Estimated by a model fitted to DFT

- Rh(111) on TaN-ended TaN(0001) (ε-TaN structure): estimated r2SCAN+rVV10 (remark: this method has passed no lab check, and failed one on pairs that react) ideal work of separation (W_sep) 3.2 J/m2
- film of In(101) on CsGeI₃(11-20): estimated r2SCAN+rVV10 (remark: this method failed a lab check: work of separation) separation work 0.2 J/m2
- C54-type TiSi₂(111) covered by Sr(111): estimated r2SCAN+rVV10 (remark: this method has passed no lab check, and failed one on pairs that react) ideal work of separation (W_sep) 1.8 J/m2
- P42/mnm IrO2(100) on Cmcm Pd3Te2(010): estimated r2SCAN+rVV10 separation work 1.5 J/m2
- film of YMg(111) on NiSi₂(110): estimated r2SCAN+rVV10 separation work 2.4 J/m2
- film of BaSiO₃(001) on NaRhO₂(0001): estimated r2SCAN+rVV10 separation work 1 J/m2
- Hf(0001) on IrSi(011) (MnP structure): estimated r2SCAN+rVV10 (remark: this method has passed no lab check, and failed one on pairs that react) ideal work of separation (W_sep) 4.4 J/m2
- film of Co₂MnSn(110) on SrGa₄(101): estimated r2SCAN+rVV10 separation work 2.5 J/m2
- Fm-3m RbCl(100) on F-43m HoNiSb(110): estimated r2SCAN+rVV10 separation work 0.5 J/m2
- β-silicon nitride-type Si₃N₄(0001) covered by Li(110): estimated r2SCAN+rVV10 (remark: this method failed its lab check) ideal work of separation (W_sep) 2.3 J/m2
- C2/m Nb6C5(11-1) on P-3m1 HfS2(0001): estimated r2SCAN+rVV10 (remark: this method failed a lab check: work of separation) separation work 1.5 J/m2
- film of SrMg(100) on WN(10-10): estimated r2SCAN+rVV10 separation work 2.2 J/m2